Task: estimate the ML-DFT (r2SCAN) result for BaPtO3 (Pbca).
Answer: average electron effective mass 3.2 m_e

Task: estimate the ML-r2SCAN+U result for monoclinic Bi₃Co₃O₂₄Sr₂Ti₂Y₆ (P2₁/c).
Answer: average electron effective mass 3.4 m_e

Q: What does ML-r2SCAN+rVV10 give for CsLiCaYHgCl9 (P-4)?
A: The average electron effective mass is 0.94 m_e.

Q: What does ML-r2SCAN+U give for monoclinic CaCuMn₂O₆ (C2/m)?
A: The average electron effective mass is 4.7 m_e.

Q: What does ML-DFT (r2SCAN) give for tetragonal BaGd₂MgO₅ (P4/mbm)?
A: The average electron effective mass is 0.97 m_e.

Task: estimate the ML-r2SCAN+rVV10 result for tetragonal Br₃Ca₂EuSb (P4/mmm).
Answer: average electron effective mass 0.45 m_e

Q: What does ML-r2SCAN+rVV10 give for triclinic C₁₀H₁₀I₂Cl₄CoN₂ (P-1)?
A: The average electron effective mass is 14.9 m_e.

Q: What does ML-r2SCAN+rVV10 give for triclinic C₂₀H₁₃N₃S (P-1)?
A: The average electron effective mass is 5.6 m_e.

Task: estimate the ML-DFT (r2SCAN) result for orthorhombic CuGe₄O₁₃Sb₂ (P222₁).
Answer: average electron effective mass 4.6 m_e

Q: What does ML-DFT (r2SCAN) give for C12H12BrNO5 (P21)?
A: The average electron effective mass is 9.1 m_e.

Q: What does ML-r2SCAN+rVV10 give for orthorhombic As₃CsK (Fmmm)?
A: The average electron effective mass is 0.63 m_e.

Task: estimate the ML-r2SCAN+U result for orthorhombic As₂MnNiO₉Zn (Pnma).
Answer: average electron effective mass 1.96 m_e

Q: What does ML-r2SCAN+rVV10 give for monoclinic C₇H₁₃BrO₂S₂ (P2₁)?
A: The average electron effective mass is 6.5 m_e.

Task: estimate the ML-DFT (r2SCAN) result for trigonal Al₃₅P₃₅Si₂ (P3m1).
Answer: average electron effective mass 0.60 m_e

Task: estimate the ML-DFT (r2SCAN) result for monoclinic NdO₈RbS₂ (P2₁/c).
Answer: average electron effective mass 6.6 m_e

Task: estimate the ML-r2SCAN+U result for monoclinic Ca₂IrNbO₆ (P2₁/c).
Answer: average electron effective mass 0.82 m_e